Surrogate-model predictions

F4̄3m AlAs(100)/P4/nmm AgLaOS(102) by ML-predicted r²SCAN+rVV10 → work of separation 1.5 J/m²